Output of a DFT surrogate for materials that may not exist.

According to ML-r²SCAN, Sc3PtAu2 (space group P4/mmm, #123) has a ΔE_f of -1.00 eV/atom.